# ML estimates for materials that may not exist

We ran ML-DFT (r2SCAN) on cubic GaIrTi₂ (space group Fm3̄m) and found that its formation energy is -0.62 eV/atom. We ran ML-r2SCAN+U+rVV10 on orthorhombic O₄Zr₃ (space group Cmmm) and found that its bulk modulus is 201 GPa. When orthorhombic O₇P₂Sn (space group P2₁2₁2₁) is calculated with ML-r2SCAN+rVV10, the formation energy is -2.27 eV/atom. When HfSn on diamond(001) is calculated with ML-r2SCAN with HSE06 band edges (remark: this method failed a lab check), the electron barrier is 3.87 eV. We ran ML-r2SCAN+rVV10 on beryllium (0001)/hafnium carbide (001) (remark: this method failed a lab check) and found that its work of separation is 2.24 J/m². When a cubic AlN(110) slab (space group Fm3̄m) is calculated with ML-DFT (r2SCAN), the surface energy is 2.63 J/m2. We ran ML-DFT (r2SCAN) on glassy iron-titanium-germanium (68 at.% Fe, 16 at.% Ti and 16 at.% Ge) (remark: a learned potential made the glass) and found that its density is 7.15 g/cm³. When Pnma PtGe(101) on F-43m BP(110) is calculated with ML-r2SCAN+rVV10 with HSE06 band edges (remark: this method failed a lab check), the electron barrier is 1.33 eV.